Crystal, Symmetry, Case, Theory, Remark, Result
non-crystalline Si0.92Mg0.08O1.303N0.411, -, -, an ML model of a learned potential, -, mass per unit volume 2.5 g/cm³
Al2K8O7, Pa-3, "(100) face, from the bulk band edges", ML-DFT (r2SCAN), -, ionization potential 2.6 eV
Ca2PtSi2, P4/mbm, -, ML-DFT (r2SCAN), -, predicted energy band gap 0.0 eV
non-crystalline Si16As20S64, -, -, an ML model of a learned potential, -, mass per unit volume 2.2 g/cm³
C20H8Br2O2, P21/c, -, ML-r2SCAN+rVV10, -, effective hole mass 4 mₑ
CCrTa, Pmmn, -, ML-DFT (r2SCAN), -, formation energy -0.3 eV atom⁻¹
Ho2SbSe3Si6Zr6, P4/nmm, -, ML-HSE06 with spin-orbit coupling, 4f levels left out, predicted energy band gap 0.0 eV
non-crystalline Ag8Te92, -, -, ML-r2SCAN+rVV10, a learned potential made the glass, Young's modulus E 23 GPa